{"formula": "a-Si28.87Sc4.81Sr0.69O65.64", "xc": "an ML model of a learned potential", "mass density ρ_m [g/cc]": 2.37}
{"formula": "amorphous Si78Al22 oxide", "xc": "an ML model of a learned potential", "mass density ρ_m [g/cc]": 2.27}
{"formula": "a-La16.8Ta9.5Sr5.8Ti4.4O63.5", "xc": "an ML model of a learned potential", "mass density ρ_m [g/cc]": 6.01}
{"formula": "a-Si30.3Mg4.5O65.2", "xc": "an ML model of a learned potential", "mass density ρ_m [g/cc]": 2.25}
{"formula": "a-Si20.6Ba14.7Mg4.4O60.3", "xc": "an ML model of a learned potential", "mass density ρ_m [g/cc]": 3.69}
{"formula": "a-Ta15.7Si13.9Y5.2O45.6N19.5", "xc": "an ML model of a learned potential", "mass density ρ_m [g/cc]": 5.63}
{"formula": "amorphous Si59Al34Sr7 oxide", "xc": "an ML model of a learned potential", "mass density ρ_m [g/cc]": 2.53}
{"formula": "amorphous germanium yttrium tantalum oxide (Y/(Ge+Y+Ta) = 0.32, Ta/(Ge+Y+Ta) = 0.21)", "xc": "an ML model of a learned potential", "mass density ρ_m [g/cc]": 5.03}
{"formula": "a-AsSe (atomic ratio As:Se = 35:65)", "xc": "an ML model of a learned potential", "mass density ρ_m [g/cc]": 4.23}
{"formula": "a-Mg21.8Si14.6Ti6.4O44N13.2", "xc": "an ML model of a learned potential", "mass density ρ_m [g/cc]": 3.01}
{"formula": "a-Y17.7Ca12.1Si10.5O59.7", "xc": "an ML model of a learned potential", "mass density ρ_m [g/cc]": 4.07}
{"formula": "a-AsS (atomic ratio As:S = 57:43)", "xc": "an ML model of a learned potential", "mass density ρ_m [g/cc]": 3.40}
{"formula": "a-Si27.9La5.2Y1.4O65.6", "xc": "an ML model of a learned potential", "mass density ρ_m [g/cc]": 2.92}
{"formula": "a-GaGeSe (atomic ratio Ga:Ge:Se = 14:22:64)", "xc": "an ML model of a learned potential", "mass density ρ_m [g/cc]": 4.29}
{"formula": "amorphous Sr37Si36Ta27 oxynitride with 23% N", "xc": "an ML model of a learned potential", "mass density ρ_m [g/cc]": 4.95}
{"formula": "amorphous Sr58Ta31Si6Ti5 oxide", "xc": "an ML model of a learned potential", "mass density ρ_m [g/cc]": 5.32}
{"formula": "amorphous Sb19Ge4Se68S9", "xc": "an ML model of a learned potential", "mass density ρ_m [g/cc]": 4.55}
{"formula": "amorphous Sb97Sr3 oxide", "xc": "an ML model of a learned potential", "mass density ρ_m [g/cc]": 4.39}
{"formula": "a-Mg19.3Ga18.4Sc6.1O56.1", "xc": "an ML model of a learned potential", "mass density ρ_m [g/cc]": 3.74}
{"formula": "amorphous Si36Sc33Al18Y13 oxynitride with 26% N", "xc": "an ML model of a learned potential", "mass density ρ_m [g/cc]": 3.49}
{"formula": "a-AlGeS (atomic ratio Al:Ge:S = 12:46:42)", "xc": "an ML model of a learned potential", "mass density ρ_m [g/cc]": 3.52}
{"formula": "a-GeSiSbTe (atomic ratio Ge:Si:Sb:Te = 35:30:27:8)", "xc": "an ML model of a learned potential", "mass density ρ_m [g/cc]": 4.88}
{"formula": "a-GeSiSbTe (atomic ratio Ge:Si:Sb:Te = 13:16:36:35)", "xc": "an ML model of a learned potential", "mass density ρ_m [g/cc]": 5.28}
{"formula": "amorphous Ga15Ge12Te49S24", "xc": "an ML model of a learned potential", "mass density ρ_m [g/cc]": 4.74}
{"formula": "a-Si26.7Mg9.9O63.4", "xc": "an ML model of a learned potential", "mass density ρ_m [g/cc]": 2.36}
{"formula": "amorphous Si58Y28Ti14 oxide", "xc": "an ML model of a learned potential", "mass density ρ_m [g/cc]": 3.25}
{"formula": "a-SeS (atomic ratio Se:S = 48:52)", "xc": "an ML model of a learned potential", "mass density ρ_m [g/cc]": 3.02}
{"formula": "amorphous As89Y11 oxynitride with 10% N", "xc": "an ML model of a learned potential", "mass density ρ_m [g/cc]": 3.93}
{"formula": "a-GeTeSe (atomic ratio Ge:Te:Se = 21:71:8)", "xc": "an ML model of a learned potential", "mass density ρ_m [g/cc]": 5.24}
{"formula": "a-Si29.2Sc7.3O52.1N11.4", "xc": "an ML model of a learned potential", "mass density ρ_m [g/cc]": 2.63}
{"formula": "amorphous Si62Al32Ti6 oxynitride with 40% N", "xc": "an ML model of a learned potential", "mass density ρ_m [g/cc]": 2.79}
{"formula": "a-AsTeSe (atomic ratio As:Te:Se = 13:12:75)", "xc": "an ML model of a learned potential", "mass density ρ_m [g/cc]": 4.40}